Estimates, from a fitted model

Columns: ML-estimated formation enthalpy [eV/atom]; ML-estimated shear modulus [gigapascals]; ML-estimated thermal conductivity [W/(m K)]; ML-estimated atomic volume Ω [Å³]
LiTlO (Pnma, no. 62) is -1.3 12.5 2.36 16.55
O20Ru11 is -1.1 104 34.0 10.44
Y2B4O9 is -3.2 97 9.2 9.73
Pd10Zr7 is -0.78 33.6 7.1 17.57
Ho5Sb3 is -1.1 38.8 6.2 26.9
CuGa2O4 (copper(II) gallate) is -1.9 70 6.2 10.30
RbCrO2 (Pna21, no. 33) is -2.1 36.2 2.54 15.70
CuH6SeO7 is -1.0 16.9 2.06 9.42